Within ML-r2SCAN, CdAgS2 (P-1) is found to have a theoretical density of 5.52 g cm⁻³.